SrAgZnAlTe4 (space group I-4), (100) surface
functional: ML-r2SCAN+rVV10
VBM depth below vacuum: 5.44 eV

amorphous As11S67Se22
functional: ML-r2SCAN+D3
remark: a learned potential made the glass
predicted E_g excluding tail states: 2.10 eV

K4H2S (space group I41/amd), S migration by the interstitial mechanism, path: the easiest
functional: ML-r2SCAN on a learned potential's paths
activation barrier for hopping: 0.55 eV

Al₀.₀₆₂₅In₀.₉₃₇₅P/MgS heterojunction (substrate: InAs(001))
functional: ML-HSE06 + SOC
remark: this method failed a lab check
conduction band offset E_c(MgS) − E_c(In₀.₉₃₇₅Al₀.₀₆₂₅P): 0.93 eV